Surrogate-model predictions

With estimated HSE06, we obtain for B at a site normally held by Hf next to a single Ba atom replacing Hf in monoclinic HfO2 a binding energy (positive if they attract) (Fermi level at the host's own trapped hole's level) of 0.99 eV.